Crystal, Space group, Case, Functional, Remark, Result
amorphous Ge23Si33Te44, -, -, ML-r2SCAN with HSE06's shift, a learned potential made the glass; this method failed a lab check, estimated Tauc gap energy ET 0.76 eV
interface between Zr3Os and HfO2, -, -, ML-r2SCAN, a learned potential made the glass; this method failed a lab check, gate electrode EWF 3.48 eV
FeCr2O4, I41/amd, "Cr migration by the interstitial mechanism, charge: 1, path: the easiest", ML-r2SCAN on a learned potential's paths, -, migration barrier Em 1.15 eV
Pd(111) on TiO2(100) (rutile structure), -, -, ML-r2SCAN+rVV10 with HSE06 band edges, -, Schottky barrier height for electrons 0.48 eV
Ca3CrRh6Au4, C2/c, -, ML-r2SCAN, -, plasma energy 2.67 eV
La8Ru3Ir, Cm, (101) slab, ML-r2SCAN, -, work function φ 2.65 eV
Ba2V3O9, P21, -, ML-PBEsol+U, -, static relative permittivity 13.9
Ba4Nb2O9, P63/m, -, ML-r2SCAN, -, estimated energy gap 4.15 eV
α-SnTe, -, "(11-23) slab, from the bulk band edges", ML-r2SCAN+rVV10, -, VBM depth below vacuum 4.23 eV
junction between GaAs0.0625P0.8125Sb0.125 and InGaAs (In fraction 0.3125) (substrate: GaAs(001)), -, -, ML-HSE06 + SOC, this method failed a lab check, electron barrier from the first layer into the second layer -0.45 eV
BaSr7Si4O16, P1, -, ML-r2SCAN, -, shear elastic modulus 50 GPa
CaGe4Te5, I4/mmm, "(110) slab, from the bulk band edges", ML-r2SCAN+rVV10, -, VBM depth below vacuum 4.17 eV
PtSn3Se4S4, P-3m1, -, ML-r2SCAN, -, effective mass of a hole (m*h) 0.96 m_0
Ta2Si, C2, (001) slab, ML-r2SCAN, -, E_surf 2.71 J m-2
Ba3CaRhO6, R-3c, -, ML-HSE06, -, estimated energy gap 1.46 eV
amorphous 68.5HfO2·22.8ZrO2·4.9B2O3·3.8Sc2O3, -, -, ML-r2SCAN+rVV10, a learned potential made the glass, energy of formation -3.63 eV per atom
BaSr2Nb6F20, C2/c, -, ML-r2SCAN, -, incompressibility 35.1 GPa
C14H8CuN8, Cc, -, ML-HSE06, -, optical dielectric constant 2.89
interface between Er3Si5 and c-BN(110), -, -, ML-r2SCAN with HSE06 band edges, this method failed a lab check; 4f levels left out, Schottky barrier height for electrons 2.63 eV
"cubic SrTiO3(100)/cubic AlP(110), coincidence cell 2", -, -, ML-r2SCAN+rVV10, this method failed a lab check, work of separation per unit area 1.18 J m-2
ScRh4Si2, Pnma, (210) slab, ML-r2SCAN, -, work function φ 4.48 eV
ScNiCoO4, Pmmm, at a temperature of 300 K, ML-r2SCAN+U, -, isotope-pure lattice thermal conductivity (LTC) 30.1 W m⁻¹ K⁻¹
amorphous Ge57Hf31Te8Bi4 oxide, -, -, ML-r2SCAN+rVV10, a learned potential made the glass, elastic modulus 72 GPa
Y4Pd12Ga, Im-3m, -, ML-r2SCAN, -, plasma energy 3.31 eV